Estimated by a model fitted to DFT

We ran ML-estimated HSE06 on the B-on-Hf substitution paired with a single In atom replacing Hf at nearest-neighbour distance in monoclinic HfO2 (remark: shallow levels aren't counted) and found that its transition level above valence band (-3/-4) is 5.61 eV.

When the Ag interstitial in charge state 0 in ZrO2 (tetragonal) is calculated with ML-estimated r2SCAN, the migration barrier is 1.43 eV.